Rough figures, taken from calculations and perturbed at random

{"compound": "zinc-blende SiGe", "space_group": "F-43m", "system": "C atom occupying a Si site paired with a vacant Ge site, an ordered alloy", "method": "approximate HSE06", "remark": "C_Si–v_Ge(-1) can rearrange into a lower defect; C_Si–v_Ge(-2) can rearrange into a lower defect", "transition level below conduction band (-1/-2) [eV]": 0.18}
{"compound": "α-Al2O3", "system": "nearest-neighbor pair of an O_i interstitial and Si on the Al site", "method": "approximate HSE06", "remark": "the host may rearrange around O_i(+2)", "pair binding energy for a Fermi level at the valence band's top [eV]": -0.48}
{"compound": "zinc-blende AlAs", "space_group": "F-43m", "system": "nearest-neighbor pair of interstitial H and C replacing an As atom", "method": "approximate HSE06", "defect-pair binding energy for C_As(-1) + H_i(-1) → C_As–H_i(-2) [eV]": 0.18}
{"compound": "hexagonal GaN", "system": "V_Ga vacancy beside In at a Ga site", "method": "approximate HSE06", "remark": "In_Ga–v_Ga can rearrange into a lower defect", "binding energy (positive if they attract) (In_Ga(0) + v_Ga(-1) → In_Ga–v_Ga(-1)) [eV]": 0.54}
{"compound": "c-Si", "system": "Zn in place of one Si atom paired with a Fe interstitial", "method": "approximate HSE06", "binding energy (positive if they attract) (between neutral defects) [eV]": 1.88}
{"compound": "β-Ga2O3", "system": "nearest-neighbor pair of calcium at a gallium site and carbon at an oxygen site", "method": "approximate HSE06", "remark": "the host may rearrange around C_O–Ca_Ga(+1)", "transition level below conduction band (+1/0) [eV]": 1.69}
{"compound": "α-quartz GeO2", "space_group": "P3121", "system": "interstitial H atom directly beside an interstitial H atom", "method": "approximate HSE06", "binding energy (positive if they attract) (between neutral defects) [eV]": 2.06}
{"compound": "C", "space_group": "Fd-3m", "system": "Al_C-Sn_C complex", "method": "approximate HSE06", "binding energy of the neutral pair [eV]": 0.74}
{"compound": "CaF2", "space_group": "Fm-3m", "system": "O on interstitial sites, q = -2, fluorite-type", "method": "approximate r2SCAN", "remark": "In r2SCAN a form with the displaced host atom further from the guest, or the host further rearranged, lies up to 0.1 eV below the lowest compact form", "long-range migration barrier (in all three dimensions) [eV]": 1.51}
{"compound": "HfZrO4", "space_group": "Pc", "system": "La substituting for Zr adjacent to the O monovacancy, an ordered alloy", "method": "approximate HSE06", "ε(-1/-3) above the valence band maximum [eV]": 5.41}
{"compound": "zinc-blende GaAs", "system": "Ga substituting for As with substitutional Ga on the As site as its nearest neighbour", "method": "approximate HSE06", "thermodynamic +2/+1 level above the valence band [eV]": 0.1}
{"compound": "BeO", "space_group": "P63mc", "system": "interstitial N atoms in charge state -3, wurtzite", "method": "approximate HSE06", "rate-limiting migration barrier (in all three dimensions) [eV]": 2.79}
{"compound": "ZrO2", "space_group": "P21/c", "system": "S on the O site paired with a O vacancy in charge state 0, monoclinic", "method": "approximate r2SCAN", "remark": "In HSE06, in the smaller cell, the end of a hop relaxed to below the form that HSE06's barrier counts from, so that barrier may be too low by about 0.1 eV", "rate-limiting migration barrier (along [0 1 0]) [eV]": 3.06}
{"compound": "monoclinic HfO2", "system": "substitutional Si on the Hf site directly beside a single Li interstitial", "method": "approximate HSE06", "+1/-1 ionization level above the VBM [eV]": 4.51}
{"compound": "rutile SnO2", "system": "nearest-neighbor pair of a Zn_Sn substitution and Ga in place of one Sn atom", "method": "approximate HSE06", "pair binding energy at total charge -3 [eV]": -1.18}
{"compound": "α-quartz SiO2", "space_group": "P3221", "system": "nearest-neighbour configuration of the Li_i defect and a vacancy left by a missing Si atom", "method": "approximate HSE06", "remark": "the host may rearrange around v_Si–Li_i(+1)", "binding energy of the +1 complex [eV]": -0.08}